Rough figures, taken from calculations and perturbed at random.

Result for C migration by the interstitial mechanism in TiSi2 (Fddd, C54), approximate r2SCAN meta-GGA level, E$_{m}$ along [1 0 0]: about 0.70 eV.
At the approximate HSE06 hybrid DFT level, the migration energy for two-dimensional diffusion in the (1 0 0) plane for interstitial Si (Si$_{i}$) diffusion in ZrO$_{2}$ (P2$_{1}$/c, monoclinic, q=+4) is 2.29 eV.
The approximate r2SCAN meta-GGA result for the migration energy for two-dimensional diffusion in the (0 0 1) plane of v$_{Si}$-mediated Sn$_{Si}$ diffusion in SiC (P6$_{3}$mc, 4H, q=-2, unpaired electrons: 2) is about 3.23 eV.
Checked the approximate HSE06 hybrid DFT E$_{m}$ along [1 2 $\bar{1}$] for interstitial Br (Br$_{i}$) diffusion in TaLiO$_{3}$ (R3c, rhombohedral, q=+1) and got 0.65 eV.
What does approximate r2SCAN meta-GGA give for the energy barrier for three-dimensional migration of interstitial O (O$_{i}$) diffusion in BAs (F$\bar{4}$3m, zinc-blende, q=0)? about 2.28 eV.
In the approximate r2SCAN meta-GGA description of v$_{Zn}$-mediated Cu$_{Zn}$ diffusion in ZnS (F$\bar{4}$3m, zinc-blende, q=-3) (remark: The guest and the vacancy have formal charges of one sign, so they may repel, and be kept together only by the definition), the energy barrier for three-dimensional migration is 0.66 eV.
This section concerns interstitial Ru (Ru$_{i}$) diffusion in ZrSiO$_{4}$ (I4$_{1}$/amd, zircon-type, q=+1, unpaired electrons: 1) (remark: If the spin changes on the way, to 3 unpaired electrons, the barrier in r2SCAN could be as low as 1.00 eV; If the spin changes on the way, to 3 unpaired electrons, the barrier in HSE06 could be as low as 1.02 eV), whose migration energy along at least the [0 0 1] direction in approximate HSE06 hybrid DFT is about 1.36 eV.
Here the energy barrier for three-dimensional migration for v$_{Si}$-mediated Bi$_{Si}$ diffusion in SiC (F$\bar{4}$3m, 3C, q=-1, unpaired electrons: 2) (remark: The final single points moved r2SCAN's barrier by +0.19 eV, so it depends on the k-points, or on which electronic state a run finds; At the lowest form or the saddle a carrier is only weakly bound, and spreads over much of the supercell; In HSE06 the form with 0 unpaired electrons is 0.09 eV lower, and its own barrier is 4.93 eV) is given by approximate r2SCAN meta-GGA as 4.76 eV.
The value we adopt for the approximate HSE06 hybrid DFT migration energy for two-dimensional diffusion in the (0 0 1) plane of interstitial Na (Na$_{i}$) diffusion in GaInAs$_{2}$ (P$\bar{4}$m2, ordered zinc-blende, q=+1) is about 0.73 eV.
For reference, the approximate r2SCAN meta-GGA energy barrier for three-dimensional migration for interstitial Mg (Mg$_{i}$) diffusion in BAs (F$\bar{4}$3m, zinc-blende, q=+2) is about 2.6 eV.
The approximate r2SCAN meta-GGA data give the energy barrier for three-dimensional migration for interstitial La (La$_{i}$) diffusion in GaSb (q=+3) as about 1.8 eV.
Approximate HSE06 hybrid DFT energy barrier for three-dimensional migration for interstitial In (In$_{i}$) diffusion in TiO$_{2}$ (I4$_{1}$/amd, anatase, q=+3): 0.9 eV.
